Machine-learning estimates, not calculations

cubic Cu3Au(100) on a bcc Cs(110) substrate | ML-estimated r²SCAN+rVV10 | work of separation 1.01 J/m²
Pnma PtSi(100) on Fm-3m HfO2(111) | ML-estimated r²SCAN+rVV10 (remark: this method failed a lab check: work of separation) | work of separation 1.75 J/m²
Pm-3m RuAl(100) on Fd-3m ZnGa2O4(100) | ML-estimated r²SCAN+rVV10 (remark: this method failed a lab check: work of separation) | work of separation 3.1 J/m²
P4/mmm TaRu(101) on Cmcm TiSi2(021) | ML-estimated r²SCAN+rVV10 | work of separation 3.86 J/m²
Fd-3m YRh2(111) on F-43m BeSe(110) | ML-estimated r²SCAN+rVV10 (remark: this method failed a lab check: work of separation) | work of separation 1.53 J/m²
Pm-3m VTc(111) on R-3m PdCoO2(0001) | ML-estimated r²SCAN+rVV10 | work of separation 5.33 J/m²
β-Ta2N(0001) on a CsCl-type NdZn(110) substrate | ML-estimated r²SCAN+rVV10 | work of separation 3.39 J/m²
Pm-3m Ti3AlC(100) on Fm-3m LuS(100) | ML-estimated r²SCAN+rVV10 | work of separation 1.99 J/m²
cubic TiW(110) [bcc (110)] on a tetragonal Nd2O2Te(103) substrate | ML-estimated r²SCAN+rVV10 (remark: this method failed a lab check: work of separation) | work of separation 1.78 J/m²
L12 VRh3(111) on an orthorhombic PtF4(010) substrate | ML-estimated r²SCAN+rVV10 (remark: this method failed a lab check: work of separation) | work of separation 3.37 J/m²
F-43m CuI(110) on P42/mnm GeO2(100) | ML-estimated r²SCAN+rVV10 | work of separation 0.4 J/m²
FeB-type ZrGe(010) on a bcc Na(110) substrate | ML-estimated r²SCAN+rVV10 | work of separation 0.94 J/m²
rhombohedral B6As(01-12) on a hexagonal MoS2(0001) substrate | ML-estimated r²SCAN+rVV10 | work of separation 1.13 J/m²
rhombohedral RbSmS2(0001) on a hexagonal LaSeF(10-12) substrate | ML-estimated r²SCAN+rVV10 | work of separation 0.44 J/m²
Fm-3m DyH2(110) on P63/mmc Ho(10-10) | ML-estimated r²SCAN+rVV10 | work of separation 1.64 J/m²
rhombohedral Ti2O3(01-12) on a hexagonal HfB2(11-20) substrate | ML-estimated r²SCAN+rVV10 | work of separation 2.6 J/m²